Compound & Method & Remark & Unrelaxed interfacial separation energy per unit area [J m-2] \\
\hline
La$_{3}$Au/ZrO$_{2}$ & ML-r2SCAN & a learned potential made the glass & 3.77 \\
crystalline TaCa/ZrO$_{2}$, with 7 interfacial O atoms per nm² & ML-r2SCAN & a learned potential made the glass & 3.29 \\
largely disordered AuTi/Al$_{2}$O$_{3}$ & ML-r2SCAN & a learned potential made the glass & 2.68 \\
largely disordered Al$_{3}$Nb/Al$_{2}$O$_{3}$ & ML-r2SCAN & a learned potential made the glass & 1.82 \\
Y3La on amorphous ZrO2 & ML-r2SCAN & a learned potential made the glass & 4.52 \\
crystalline Ru$_{3}$Pd/Al$_{2}$O$_{3}$, with 2 interfacial O atoms per nm² & ML-r2SCAN & a learned potential made the glass & 1.40 \\
crystalline IrW/ZrO$_{2}$ & ML-r2SCAN & a learned potential made the glass & 3.13 \\
crystalline V3TaN4 on amorphous Al2O3 with 7 O/nm² between them & ML-r2SCAN & a learned potential made the glass & 3.01 \\
crystalline CaN/Al$_{2}$O$_{3}$ & ML-r2SCAN & a learned potential made the glass & 2.48 \\
Bi$_{3}$Rh/Al$_{2}$O$_{3}$ & ML-r2SCAN & a learned potential made the glass & 0.15 \\
La$_{3}$Ta/Al$_{2}$O$_{3}$ & ML-r2SCAN & a learned potential made the glass & 3.13 \\
Sc3Mg on amorphous HfO2 & ML-r2SCAN & a learned potential made the glass & 3.70 \\
Hf3Au on amorphous ZrO2 & ML-r2SCAN & a learned potential made the glass & 4.03 \\
Ni$_{3}$Ta/HfSiO$_{4}$, with 2 interfacial O atoms per nm² & ML-r2SCAN & a learned potential made the glass & 1.64 \\
PtV/HfO$_{2}$ & ML-r2SCAN & a learned potential made the glass & 2.92 \\
crystalline Mo$_{3}$ScN$_{4}$/HfO$_{2}$, with 4.5 interfacial O atoms per nm² & ML-r2SCAN & a learned potential made the glass & 4.08 \\
BeLu/Al$_{2}$O$_{3}$ & ML-r2SCAN & a learned potential made the glass & 3.70 \\
Zr$_{3}$Ta/HfSiO$_{4}$ & ML-r2SCAN & a learned potential made the glass & 2.86 \\
FeZr/ZrO$_{2}$ & ML-r2SCAN & a learned potential made the glass & 3.70 \\
Cr3Mo on amorphous ZrO2 & ML-r2SCAN & a learned potential made the glass & 3.18 \\
crystalline NiHfN2 on amorphous HfO2 with 4.5 O/nm² between them & ML-r2SCAN & a learned potential made the glass & 4.10 \\
crystalline ZrSiN$_{2}$/HfSiO$_{4}$ & ML-r2SCAN & a learned potential made the glass & 1.65 \\
Sr$_{3}$Pt/SiO$_{2}$ & ML-r2SCAN & a learned potential made the glass & 2.36 \\